# Approximate values from a learned model for materials that may not exist

Formula	Method	Valence-band offset (film minus the substrate) [eV]
KTaO3 (110)/Sr2In2O5 (100) heterostructure	ML-r²SCAN+rVV10 with HSE06 band edges	-1.78